Machine-learning estimates, not calculations

film of Ni₃Se₂(011̄2) (R32) on MgB₂(101̄0) (P6/mmm); ML-estimated r²SCAN+rVV10; ideal work of separation 1.49 J/m2
film of Nb₃Se₄(112̄0) (P6₃/m) on PaN(100) (Fm3̄m); ML-estimated r²SCAN+rVV10; ideal work of separation 1.47 J/m2
Fm-3m Mg2Sn(110) on P42/mnm SnO2(100); ML-estimated r²SCAN+rVV10; ideal work of separation 1.91 J/m2
film of AlAs(100) (F4̄3m) on GeTe(100) (Fm3̄m); ML-estimated r²SCAN+rVV10; ideal work of separation 1.05 J/m2
film of Si(110) (Fd3̄m) on ScNiBi(110) (F4̄3m); ML-estimated r²SCAN+rVV10; ideal work of separation 2.18 J/m2
film of LuS(100) (Fm3̄m) on VB₂(101̄2) (P6/mmm); ML-estimated r²SCAN+rVV10; ideal work of separation 2.49 J/m2
Cmcm CaAg(001) on P21/c Ca3WO6(010); ML-estimated r²SCAN+rVV10 (remark: this method failed a lab check: work of separation); ideal work of separation 1.6 J/m2
film of RuAl(100) (Pm3̄m) on KO(010) (Cmce); ML-estimated r²SCAN+rVV10 (remark: this method failed a lab check: work of separation); ideal work of separation 1.43 J/m2
Tl(0001) on B-ended YB2(0001) (aluminium diboride structure); ML-estimated r²SCAN+rVV10 (remark: this method has passed no lab check, and failed one on pairs that react); ideal work of separation 2.11 J/m2
Fm-3m Pt(111) on I4/mmm Ba4Sb2O(001); ML-estimated r²SCAN+rVV10 (remark: this method failed a lab check: work of separation); ideal work of separation 1.78 J/m2
film of VB₂(101̄2) (P6/mmm) on TaNi₂(110) (I4/mmm); ML-estimated r²SCAN+rVV10; ideal work of separation 4.37 J/m2
Rh(111)–SnO₂(110) interface; ML-estimated r²SCAN+rVV10 (remark: this method failed a lab check: a work of adhesion's change between two substrates); ideal work of separation 1.84 J/m2
film of YSi₂(001) (I4₁/amd) on W(110) (Im3̄m); ML-estimated r²SCAN+rVV10; ideal work of separation 4.01 J/m2
film of Fe₃Al(110) (Fm3̄m) on LuPd(110) (Pm3̄m); ML-estimated r²SCAN+rVV10; ideal work of separation 2.88 J/m2
film of LiPb(112̄0) (R3̄m) on Mg₂SiO₄(100) (Pnma); ML-estimated r²SCAN+rVV10 (remark: this method failed a lab check: work of separation); ideal work of separation 1.12 J/m2
film of Tm₂O₂S(0001) (P3̄m1) on MoO₃(100) (Pnma); ML-estimated r²SCAN+rVV10; ideal work of separation 0.36 J/m2